ML estimates for real and hypothetical materials (not simulated directly).

Crystal, Space group, System, Theory, Remark, Result
monoclinic SrYBS4, P21/m, "yttrium antisite on the boron site, under the most favorable growth conditions for the defect", ML-r²SCAN with HSE06 band edges, further charges may be stable, defect formation energy with EF halfway between the VBM and CBM 2.00 eV
monolayer Sb2Te3 on Zn(0001), -, -, ML-r²SCAN+rVV10 with HSE06 band edges, this method failed a lab check, n-SBH -0.18 eV
hexagonal CaOs2, P63/mmc, -, ML-r2SCAN, -, estimated E_gap 0.00 eV
orthorhombic ZnGa2SiAs4, Pmn21, -, ML-HSE06, -, estimated E_gap 1.63 eV
Ca2Sb2O7, Imma, Se on Sb's site, ML-HSE06, further charges may be stable, (+1/0) donor level above the valence band 2.49 eV
tetragonal LaIn12, I4/mmm, (110) facet, ML-r2SCAN, -, work function 3.92 eV
NiAl(110) in contact with La2SiO5(100), -, -, ML-r²SCAN+rVV10 with HSE06 band edges, -, n-SBH 2.45 eV
monoclinic Sc3TaNb2Si6, C2/m, -, ML-r2SCAN, -, free-carrier plasma frequency 2.77 eV